Neither calculated nor measured, every value below is a machine-learned model's estimate of what the named method would find. Some random noise has been added.

Using surrogate HSE06, we find that the total complex binding energy (summed formation energies of the neutral constituents minus that of the neutral cluster) for a vacancy decorated with four Zn on adjacent substitutional sites in Ge (Fd-3m) is 3.6 eV.
Result for interstitial Li and a single B interstitial side by side in germanium, surrogate HSE06 level, complex binding energy (sum of the two neutral formation energies minus that of the neutral pair): about 1.32 eV.
Surrogate HSE06 | the 1NN complex of a single Ta atom replacing Ge with vanadium at an interstitial site in SiGe | association energy (energy released on pairing, with all species neutral) | 1.3 eV
The entry for a substitutional Pt atom and one S atom in an interstitial position on neighbouring sites in silicon records the surrogate HSE06 association energy (energy released on pairing, with all species neutral) as 1.1 eV.
Q: What is the surrogate HSE06 binding energy (energy released when two neutral defects form a neutral pair) for the S interstitial in the first coordination shell of Cr on the Ge sublattice in germanium? A: 1.23 eV.
The pair binding energy (neutral charge states, negative if unbound) that surrogate HSE06 assigns to the nearest-neighbour configuration of a single Al interstitial and the Co_Ge substitutional defect in SiGe (F-43m) is 2.8 eV.
According to surrogate HSE06, the stepwise interstitial binding energy for interstitial N added to a vacancy with four Bi on neighbouring lattice sites in silicon (remark: all defects neutral) equals 0.7 eV.
Result for one Zn atom in an interstitial position and a single Be atom replacing Si side by side in Si (Fd-3m), surrogate HSE06 level, defect-pair binding energy (all species neutral, positive for attraction): 2.23 eV.
The surrogate HSE06 pair dissociation energy (energy needed to split the neutral pair into isolated neutral defects) for a defect pair in SiGe with As occupying one Si site next to the Br-on-Ge substitution is about 1.6 eV.
